Estimated by a model fitted to DFT

| compound | functional | work of separation [J/m²] |
|---|---|---|
| Tm2O2S(0001)/BaZnOS(010) | surrogate r2SCAN+rVV10 | 0.56 |